PdGe2Te2S2 (space group #12) / ML-r2SCAN+rVV10 (remark: without LO-TO splitting) / highest-frequency Γ mode without LO–TO splitting: 358 1/cm